glassy Sn–Ge–Se (6 at.% Sn, 25 at.% Ge and 69 at.% Se) by ML-r2SCAN meta-GGA (remark: a learned potential made the glass) => static relative permittivity 9.0
glassy Al–As–S (28 at.% Al, 27 at.% As and 45 at.% S) by ML-r2SCAN meta-GGA (remark: a learned potential made the glass) => static relative permittivity 9.8
glassy tellurium hafnium oxide (Te0.5Hf0.5O2) by ML-r2SCAN meta-GGA (remark: a learned potential made the glass) => static relative permittivity 16.9
glassy zinc yttrium gallium oxide (Y/(Zn+Y+Ga) = 0.15, Ga/(Zn+Y+Ga) = 0.06) by ML-r2SCAN meta-GGA (remark: a learned potential made the glass) => static relative permittivity 13.5
glassy GeSnInOx (Ge:Sn:In = 58:30:12) by ML-r2SCAN meta-GGA (remark: a learned potential made the glass) => static relative permittivity 10.3
glassy Ge–Te–S (12 at.% Ge, 20 at.% Te and 68 at.% S) by ML-r2SCAN meta-GGA (remark: a learned potential made the glass) => static relative permittivity 9.4
glassy ZnWGaOx (Zn:W:Ga = 71:17:12) by ML-r2SCAN meta-GGA (remark: a learned potential made the glass) => static relative permittivity 13.4
glassy ZnBOx (Zn:B = 73:27) by ML-r2SCAN meta-GGA (remark: a learned potential made the glass) => static relative permittivity 10.1